Ca2La2Mg2GeO9 (space group R3) was studied in ML-r²SCAN, where its hole effective mass along the c axis equals 2.09 m₀. KNaGa2Cl8 (space group R-3) was studied in ML-r2SCAN+rVV10, where its hole effective mass along the c axis equals 11.6 m₀. Within ML-r²SCAN, triclinic Sc₂Zr₅O₁₃ (space group P1̄, #2) is found to have a hole effective mass along the c axis of 3.8 m₀. trigonal NaMnPuO₆ (space group P312, #149) was studied in ML-r²SCAN, where its hole effective mass along the c axis equals 10.0 m₀.